Surrogate-model predictions for real and hypothetical materials (not simulated directly).

| crystal | theory | remark | work of separation [J/m²] |
|---|---|---|---|
| 2L-Nb₂CuSe₄ | ML-r²SCAN+rVV10 | this method failed a lab check | 0.40 |